Approximate values from a learned model for known or invented materials (not calculations):

ML-r²SCAN+rVV10 shifted to the HSE06 gap predicts that Se9H9FRb2O (C2/m, #12) has a long-wavelength index of refraction of 2.14. ML-DFT-r2SCAN predicts that HfCuCrFe (F-43m) has a DOS at EF of 0.511 per eV per atom. ML-r²SCAN+U shifted to the HSE06 gap gives AgZnF5 (C2/c) a long-wavelength refractive-index anisotropy of 0.62. ML-DFT-r2SCAN gives HgInGaO4 (Imma) a cohesive energy including spin-orbit coupling of 3.87 eV per atom. ML-DFT-r2SCAN gives Y7Ti14Ga5Si7C11 (P4/mmm) an elastic modulus c66 of 111.9 GPa. ML-DFT-r2SCAN predicts that Si2Te2Se (P21/m, #11) has an unscreened free-electron (Drude) plasma energy of 2.48 eV. ML-r²SCAN+U predicts that GaMnKF6 (Imma, #74) has a formation energy per atom including spin-orbit coupling of -3.01 eV per atom. ML-DFT-r2SCAN gives Al7CrAu24O48 (P-1, #2) an E(lowest non-FM order) − E(FM) of -1 meV per magnetic atom. ML-r²SCAN+U predicts that AlVRuO6 (P42nm) has a maximum spin moment within an atomic sphere of 1.13 Bohr magnetons. ML-DFT-r2SCAN gives Zn5Zr (P6/mmm, #191) a reflectivity at 633 nm of 50.5 %. ML-DFT-r2SCAN predicts that Co6MnV (P4/mmm, #123) has a solar absorptivity of the opaque material of 34.0 %. ML-r²SCAN and r²SCAN+rVV10 gives TiCs2S4 (C2/m, #12) a birefringence δ of 0.266.